# Values estimated by a neural network for materials that may not exist (not calculations)

With an ML model of a dielectric-dependent hybrid+SOC, we obtain for NaNb0.75Sb0.25O3/KNbO3 on Ca0.5Pb0.5SnO3(001) (remark: this method failed a lab check) a valence-band offset (NaNb0.75Sb0.25O3 minus KNbO3) of -0.21 eV.

With an ML model of a dielectric-dependent hybrid+SOC, we obtain for LaScO3/LaGaO3 on CaTiO3(001) (remark: this method failed a lab check) a valence-band offset (LaScO3 minus LaGaO3) of 0.26 eV.

With an ML model of a dielectric-dependent hybrid+SOC, we obtain for β-Al0.25In0.25Ga1.5O3/β-Al1.5Ga0.5O3 on β-Ga2O3(001) (remark: this method failed a lab check) a valence-band offset (β-Al0.25In0.25Ga1.5O3 minus β-Al1.5Ga0.5O3) of 0.29 eV.

Calculations on β-Ga2O3/β-AlGaO3 on β-In0.25Ga1.75O3(001) with an ML model of a dielectric-dependent hybrid+SOC (remark: this method failed a lab check) yield a valence-band offset (β-Ga2O3 minus β-AlGaO3) of 0.11 eV.

Calculations on a β-(Al0.125Ga0.875)2O3/β-Al1.25In0.25Ga0.5O3 heterostructure, (010) orientation, at the in-plane lattice constant of β-Al1.5Ga0.5O3 with an ML model of a dielectric-dependent hybrid+SOC (remark: this method failed a lab check) yield a valence-band offset (β-Al0.25Ga1.75O3 minus β-Al1.25In0.25Ga0.5O3) of 0.17 eV.

With an ML model of a dielectric-dependent hybrid+SOC, we obtain for a NaSbO3/BiGa0.25Sc0.75O3 heterostructure, (001) orientation, at the in-plane lattice constant of SrHf0.25Ti0.75O3 (remark: this method failed a lab check) a valence-band offset (NaSbO3 minus BiGa0.25Sc0.75O3) of -1.56 eV.

With an ML model of a dielectric-dependent hybrid+SOC, we obtain for a Ba0.5Ca0.5TiO3/BaSnO3 heterostructure, (001) orientation, at the in-plane lattice constant of AgNbO3 (remark: this method failed a lab check) a valence-band offset (Ba0.5Ca0.5TiO3 minus BaSnO3) of 0.85 eV.

Calculations on a KNb0.5Sb0.5O3/CaZrO3 heterostructure, (001) orientation, at the in-plane lattice constant of Ba0.5Pb0.5TiO3 with an ML model of a dielectric-dependent hybrid+SOC (remark: this method failed a lab check) yield a valence-band offset (KNb0.5Sb0.5O3 minus CaZrO3) of -0.07 eV.

Calculations on a La0.5Bi0.5Al0.75In0.25O3/KTaO3 heterostructure, (001) orientation, at the in-plane lattice constant of La0.5Y0.5ScO3 with an ML model of a dielectric-dependent hybrid+SOC (remark: this method failed a lab check) yield a valence-band offset (La0.5Bi0.5Al0.75In0.25O3 minus KTaO3) of 0.35 eV.

Calculations on a Ca0.5Pb0.5Zr0.5Hf0.5O3/NaNbO3 heterostructure, (001) orientation, at the in-plane lattice constant of Ca0.5Pb0.5Zr0.5Hf0.5O3 with an ML model of a dielectric-dependent hybrid+SOC (remark: this method failed a lab check) yield a valence-band offset (Ca0.5Pb0.5Zr0.5Hf0.5O3 minus NaNbO3) of 0.75 eV.

Calculations on LaAl0.25Sc0.75O3/SrSn0.5Ti0.5O3 on PbSnO3(001) with an ML model of a dielectric-dependent hybrid+SOC (remark: this method failed a lab check) yield a valence-band offset (LaAl0.25Sc0.75O3 minus SrSn0.5Ti0.5O3) of 0.18 eV.

Calculations on β-Lu0.5Ga1.5O3/β-Al1.25In0.5Ga0.25O3 on β-Al0.75In0.25GaO3(010) with an ML model of a dielectric-dependent hybrid+SOC (remark: this method failed a lab check) yield a valence-band offset (β-Lu0.5Ga1.5O3 minus β-Al1.25In0.5Ga0.25O3) of 0.29 eV.

With an ML model of a dielectric-dependent hybrid+SOC, we obtain for a Sr0.5Pb0.5HfO3/BiScO3 heterostructure, (001) orientation, at the in-plane lattice constant of PbHf0.25Sn0.75O3 (remark: this method failed a lab check) a valence-band offset (Sr0.5Pb0.5HfO3 minus BiScO3) of 0.05 eV.

Calculations on a β-(Al0.375Ga0.625)2O3/β-(Al0.75Ga0.25)2O3 heterostructure, (010) orientation, at the in-plane lattice constant of β-Ga2O3 with an ML model of a dielectric-dependent hybrid+SOC (remark: this method failed a lab check) yield a valence-band offset (β-Al0.75Ga1.25O3 minus β-Al1.5Ga0.5O3) of 0.15 eV.

With an ML model of a dielectric-dependent hybrid+SOC, we obtain for a Ba0.5Sr0.5TiO3/SrGeO3 heterostructure, (001) orientation, at the in-plane lattice constant of K0.5Ag0.5Ta0.75Sb0.25O3 (remark: this method failed a lab check) a valence-band offset (Ba0.5Sr0.5TiO3 minus SrGeO3) of 0.10 eV.

With an ML model of a dielectric-dependent hybrid+SOC, we obtain for a β-Al0.25In0.5Ga1.25O3/β-AlIn0.25Ga0.75O3 heterostructure, (001) orientation, at the in-plane lattice constant of β-Al0.5In0.25Ga1.25O3 (remark: this method failed a lab check) a valence-band offset (β-Al0.25In0.5Ga1.25O3 minus β-AlIn0.25Ga0.75O3) of 0.31 eV.

With an ML model of a dielectric-dependent hybrid+SOC, we obtain for Sr0.5Ca0.5Zr0.75Hf0.25O3/BaTiO3 on SrTiO3(001) (remark: this method failed a lab check) a valence-band offset (Sr0.5Ca0.5Zr0.75Hf0.25O3 minus BaTiO3) of -0.82 eV.

Calculations on KNbO3/La0.5Y0.5ScO3 on PbSnO3(001) with an ML model of a dielectric-dependent hybrid+SOC (remark: this method failed a lab check) yield a valence-band offset (KNbO3 minus La0.5Y0.5ScO3) of 0.35 eV.

Calculations on a NaNbSe3/Ba0.5Pb0.5TiO3 heterostructure, (001) orientation, at the in-plane lattice constant of SrTiO3 with an ML model of a dielectric-dependent hybrid+SOC (remark: this method failed a lab check) yield a valence-band offset (NaNbSe3 minus Ba0.5Pb0.5TiO3) of -0.68 eV.

With an ML model of a dielectric-dependent hybrid+SOC, we obtain for a Ba0.5Pb0.5ZrO3/SrSnO3 heterostructure, (001) orientation, at the in-plane lattice constant of SrHfO3 (remark: this method failed a lab check) a valence-band offset (Ba0.5Pb0.5ZrO3 minus SrSnO3) of 1.14 eV.

With an ML model of a dielectric-dependent hybrid+SOC, we obtain for LaScO3/LaAl0.5Y0.5O3 on SrTiO3(001) (remark: this method failed a lab check) a valence-band offset (LaScO3 minus LaAl0.5Y0.5O3) of 0.15 eV.

With an ML model of a dielectric-dependent hybrid+SOC, we obtain for Ba0.5Sr0.5Ti0.5Ge0.5O3/KTaO3 on SrTiO3(001) (remark: this method failed a lab check) a valence-band offset (Ba0.5Sr0.5Ti0.5Ge0.5O3 minus KTaO3) of 0.38 eV.

With an ML model of a dielectric-dependent hybrid+SOC, we obtain for a PbZr0.25Ti0.75O3/Sr0.5Ca0.5Hf0.25Sn0.75O3 heterostructure, (001) orientation, at the in-plane lattice constant of Ba0.5Pb0.5Zr0.5Ge0.5O3 (remark: this method failed a lab check) a valence-band offset (PbZr0.25Ti0.75O3 minus Sr0.5Ca0.5Hf0.25Sn0.75O3) of 1.66 eV.

With an ML model of a dielectric-dependent hybrid+SOC, we obtain for a PbTiO3/NaNbO3 heterostructure, (001) orientation, at the in-plane lattice constant of GdScO3 (remark: this method failed a lab check) a valence-band offset (PbTiO3 minus NaNbO3) of 1.06 eV.

Calculations on a BaTiO3/Ba0.5Ca0.5Zr0.25Hf0.75O3 heterostructure, (001) orientation, at the in-plane lattice constant of KTaO3 with an ML model of a dielectric-dependent hybrid+SOC (remark: this method failed a lab check) yield a valence-band offset (BaTiO3 minus Ba0.5Ca0.5Zr0.25Hf0.75O3) of 0.77 eV.

With an ML model of a dielectric-dependent hybrid+SOC, we obtain for a CaHfO3/LaGa0.75In0.25O3 heterostructure, (001) orientation, at the in-plane lattice constant of BiScO3 (remark: this method failed a lab check) a valence-band offset (CaHfO3 minus LaGa0.75In0.25O3) of -0.40 eV.

With an ML model of a dielectric-dependent hybrid+SOC, we obtain for β-Al1.5In0.5O3/β-Al1.25In0.5Ga0.25O3 on β-Al0.75In0.5Ga0.75O3(−201) (remark: this method failed a lab check) a valence-band offset (β-Al1.5In0.5O3 minus β-Al1.25In0.5Ga0.25O3) of -0.13 eV.

Calculations on a BaTiO3/La0.5Y0.5ScO3 heterostructure, (001) orientation, at the in-plane lattice constant of SrTiO3 with an ML model of a dielectric-dependent hybrid+SOC (remark: this method failed a lab check) yield a valence-band offset (BaTiO3 minus La0.5Y0.5ScO3) of 0.26 eV.

Calculations on LaScO3/NaSbO3 on LaScO3(001) with an ML model of a dielectric-dependent hybrid+SOC (remark: this method failed a lab check) yield a valence-band offset (LaScO3 minus NaSbO3) of 0.38 eV.

Calculations on Sr0.5Ca0.5TiO3/NaTaO3 on SrTiO3(001) with an ML model of a dielectric-dependent hybrid+SOC (remark: this method failed a lab check) yield a valence-band offset (Sr0.5Ca0.5TiO3 minus NaTaO3) of 0.54 eV.

With an ML model of a dielectric-dependent hybrid+SOC, we obtain for PbHf0.75Ti0.25O3/Sr0.5Pb0.5Hf0.5Ti0.5O3 on SrTiO3(001) (remark: this method failed a lab check) a valence-band offset (PbHf0.75Ti0.25O3 minus Sr0.5Pb0.5Hf0.5Ti0.5O3) of 0.02 eV.

Calculations on AgNbO3/PbTiO3 on KTa0.25Sb0.75O3(001) with an ML model of a dielectric-dependent hybrid+SOC (remark: this method failed a lab check) yield a valence-band offset (AgNbO3 minus PbTiO3) of -0.32 eV.